orthorhombic PtIrPd [No. 59], neutral iridium vacancy (V_Ir), iridium-rich environment
functional: ML-r2SCAN meta-GGA
defect formation energy: 1.03 eV

cubic Ir2AgSn [No. 225]
functional: ML-HSE06 hybrid DFT
predicted electronic band gap: 0.00 eV

Y3Si3Sn2Pt4Au6 [R-3m]
functional: ML-r2SCAN meta-GGA
modulus of rigidity: 32.3 GPa

monoclinic BaAuSiTe3 [No. 11]
functional: ML-HSE06 hybrid DFT
predicted electronic band gap: 0.11 eV

monoclinic C5H8O3 (110) surface [No. 15]
functional: ML-r2SCAN meta-GGA
E_vac − E_VBM: 6.38 eV

hexagonal CaCdBi2 (10-15) surface [No. 187]
functional: ML-r2SCAN+rVV10
E_surf: 0.57 J/m2

bilayer HfTeSe
functional: ML-r2SCAN+rVV10
remark: this method failed a lab check
interlayer separation energy: 0.287 J/m2

SiB2CP2 [Cmc21], interstitial H
functional: an ML model of the study of a defect (r2SCAN, against HSE06's band edges)
remark: further charges may be stable
defect formation energy at mid-gap under the most favorable growth conditions: 2.49 eV

rhombohedral AlGaIr2Ru2 (10-11) surface [No. 160]
functional: ML-DFT (PBEsol)
E_surf: 2.52 J/m2

trigonal Th2SnO5 [No. 164], neutral oxygen vacancy (V_O), oxygen-rich environment
functional: ML-r2SCAN meta-GGA
defect formation energy: 5.73 eV

glassy Sb-Te-Si (35 at.% Te and 11 at.% Si, balance Sb)
functional: ML-r2SCAN with HSE06's shift
remark: a learned potential made the glass; this method failed a lab check
predicted optical band gap (Tauc): 0.41 eV

hexagonal Hf [No. 194], tellurium dissolved at low concentration
functional: ML-r2SCAN meta-GGA
enthalpy of dissolution of the solute from its elemental form: -0.29 eV

glassy S-Te-C (46 at.% Te and 7 at.% C, balance S)
functional: ML-r2SCAN with HSE06's shift
remark: a learned potential made the glass; this method failed a lab check
predicted optical band gap (Tauc): 0.81 eV

tetragonal ZnGaAlGeN4 (100) surface [No. 82], from the bulk band edges
functional: ML-HSE06 hybrid DFT
E_vac − E_VBM: 7.05 eV

TiW (100) [bcc (100)]/Pd16S7 (110) junction
functional: ML-r2SCAN+rVV10
remark: this method failed a lab check
work of interfacial separation: 4.68 J/m2

monoclinic HfTiSnO6 (011) surface [No. 14]
functional: ML-r2SCAN+rVV10
E_surf: 1.62 J/m2

IrSn contact on Si (100), with interfacial Ca
functional: ML-r2SCAN with HSE06 band edges
remark: this method failed a lab check
Φ_Bn: 0.52 eV

glassy As-Sb-S-Ge (23 at.% Sb, 19 at.% S and 4 at.% Ge, balance As)
functional: ML-r2SCAN+D3
remark: a learned potential made the glass
form. energy: 0.03 eV atom⁻¹

triclinic C26H36N2O2 (110) surface [No. 2]
functional: ML-r2SCAN meta-GGA
E_surf: 0.05 J/m2

Ca2AlCu4Tc3Sn6 [P-3m1]
functional: ML-r2SCAN+rVV10
bulk modulus K: 102 GPa

Sn(100) on Ga-ended Ti2GaC(0001) (211 MAX structure)
functional: ML-r2SCAN+rVV10
remark: this method failed a lab check
work of separation (WoS): 1.47 J/m2

interface of YInO3 with YIn0.75Sc0.25O3, coherently strained to (001)-oriented BaTiO3
functional: an ML model of a dielectric-dependent hybrid + SOC
remark: this method failed a lab check
VBM of YInO3 relative to YSc0.25In0.75O3: 0.12 eV

Ag (100)/GaSb (111)A contact, lattice match 2
functional: ML-r2SCAN+rVV10 with HSE06 band edges
remark: this method failed a lab check
Φ_Bn: 0.55 eV

Cu (001) on an Y2SiO5 (−111) (X2 oxyorthosilicate type) substrate
functional: ML-r2SCAN+rVV10 with HSE06 band edges
Φ_Bn: 2.86 eV